Neural-network predictions for real and hypothetical materials.

ML-r2SCAN+rVV10 gives Tl2Zr3Te6 (C2/m) a shear modulus of elasticity of 21 GPa.

ML-DFT-r2SCAN gives tetragonal Zr₉Mg₃Ge₂N₁₀ (P4/nbm, #125) a shear modulus of elasticity of 125 GPa.

ML-HSE06+SOC predicts that the Zn/In₀.₁₂₅Al₀.₈₇₅P₀.₆₈₇₅Sb₀.₃₁₂₅ heterojunction, pseudomorphic on GaAs(001) (remark: this method failed a lab check) has a valence-band edge of Zn above that of In₀.₁₂₅Al₀.₈₇₅P₀.₆₈₇₅Sb₀.₃₁₂₅ of -0.2 eV.

ML-DFT-r2SCAN predicts that monoclinic HfAs₂O₇ (C2, #5) has a formation energy from the elements of -2.1 eV atom⁻¹.

ML-DFT-r2SCAN predicts that Zr5N2 (C2/m) has an electrical resistivity at 300 K of 109 uOhm cm.

ML-r2SCAN+D3 gives amorphous Si₁₇As₂₄Te₄₈Se₁₁ (remark: a learned potential made the glass) an energy of formation of 0.0 eV atom⁻¹.

ML-DFT-HSE06 gives monoclinic Ba₂GeF₈ (0 0 1) (C2/m, #12) (from the bulk band edges) an E_vac − E_VBM of 9.4 eV.

ML-HSE06 on a learned potential's paths gives F migration by the interstitial mechanism in ZnF2 (I41/amd) (charge: -1, path: the easiest) a migration energy of 0.1 eV.

ML-DFT-HSE06 predicts that S vacancy in TlAg31S16 (Imm2) (remark: further charges may be stable) has a (+1/0) defect level above the top of the valence band of 0.7 eV.

ML-DFT-r2SCAN gives SrTl on amorphous SiO2 (remark: a learned potential made the glass) a work of adhesion Wad for rigid separation of 1.9 J/m^2.

ML-DFT-r2SCAN gives orthorhombic ordered TiGe₁.₅Si₀.₅ (C222₁, #20) an estimated band gap Eg of 0.0 eV.

ML-r2SCAN+rVV10 with HSE06 band edges predicts that Im-3m Nb(110) on C2/c SrAl4O7(110) (remark: this method failed a lab check) has a Schottky barrier Φn of 1.3 eV.

ML-DFT-r2SCAN predicts that monoclinic HfCu₂Se₂S (C2/m, #12) has a κL (avg., isotopically pure, 300 K, r2SCAN-BTE) of 1.7 W m-1 K-1.

ML-DFT-r2SCAN predicts that ScBa/a-ZrO₂ (remark: a learned potential made the glass) has a work of adhesion Wad for rigid separation of 3.3 J/m^2.

ML-r2SCAN+rVV10 with HSE06 band edges gives the YF₃ (111) (β-YF3 structure)–Sb (0001) interface a Schottky barrier Φn of 4.5 eV.

ML-DFT-r2SCAN predicts that monoclinic Co₃Cr₃Ta₄Si₇ (P2₁, #4) has a ħω_p of 1.3 eV.